ML estimates for real and hypothetical materials.

With ML-r2SCAN, we obtain for ordered Zr2.5Ti0.5Pd2 (P4/mmm) a plasma frequency of 3.83 eV.

With ML-r2SCAN, we obtain for Mg10Zr5Nb5Ga4 (C2/m) a plasma frequency of 2.41 eV.

Calculations on AlHg (Pm-3m) with an ML model of the bands' velocities (r2SCAN, with PBEsol's spin-orbit correction) yield a plasma energy in r2SCAN of 9.05 eV.

With ML-r2SCAN, we obtain for Ag2CuPb3Sn6Ti15 (P63/mcm) a plasma frequency of 1.78 eV.

Calculations on Ag2MgSr8 (C2/m) with ML-r2SCAN yield a plasma frequency of 2.08 eV.

Calculations on In2S4Sc (Imma) with ML-r2SCAN yield a plasma frequency of 2.83 eV.

Calculations on Au6Ge5Pd (Immm) with ML-r2SCAN yield a plasma frequency of 6.11 eV.

With ML-r2SCAN+rVV10, we obtain for BrPSrYb (P42/mcm) a plasma frequency of 0.77 eV.

With ML-r2SCAN, we obtain for Ir5Nb2Rh (Pbam) a plasma frequency of 4.91 eV.

Calculations on Sr3InN (Pm-3m) with ML-r2SCAN+rVV10 yield a plasma frequency of 2.76 eV.

With ML-r2SCAN, we obtain for B9Cu11Rh12Sc (P-3m1) a plasma frequency of 3.36 eV.

With ML-r2SCAN, we obtain for BiCu2W5 (I4/mcm) a plasma frequency of 3.40 eV.

Calculations on PtRhTl2 (Amm2) with ML-r2SCAN yield a plasma frequency of 4.26 eV.

Calculations on Ga4Rh7Y3 (C2/m) with ML-r2SCAN yield a plasma frequency of 2.91 eV.

Calculations on Ni8Cu2Al4Si7 (Pmm2) with ML-r2SCAN yield a plasma frequency of 5.14 eV.

With ML-r2SCAN, from the Fermi surface, we obtain for Al3Ho2Sc (Pnnm) a mean plasma frequency of 2.60 eV.

Calculations on B4Nb3Ru (Pm) with ML-r2SCAN yield a plasma frequency of 3.57 eV.

With ML-r2SCAN, we obtain for ErCo2B2 (I4/mmm) a plasma frequency of 4.59 eV.

Calculations on Ba9N2Sb3 (P-3m1) with ML-r2SCAN+rVV10 yield a plasma frequency of 2.03 eV.

With ML-r2SCAN, we obtain for NbCr2Ni9 (P4/mmm) a plasma frequency of 2.73 eV.

Calculations on Ag4BaHf (Pmma) with ML-r2SCAN yield a plasma frequency of 3.15 eV.

With ML-r2SCAN, we obtain for Ag3Au3Pt4Ti2 (Cmmm) a plasma frequency of 3.70 eV.

Calculations on Al3Pd12Pt (P4/mmm) with ML-r2SCAN yield a plasma frequency of 3.96 eV.

Calculations on BaLaPt2 (R-3m) with ML-r2SCAN yield a plasma frequency of 3.90 eV.